These calculated values have been blurred a little, so none is exact

| Crystal | Space group | System | Functional | Remark | E_B (neutral) [eV] |
|---|---|---|---|---|---|
| monoclinic HfO2 | P21/c | Sc in place of one Hf atom beside a Ca_Hf substitution | approximate HSE06 | the host may rearrange around Ca_Hf–Sc_Hf(0); the host may rearrange around Ca_Hf(0) | 0.76 |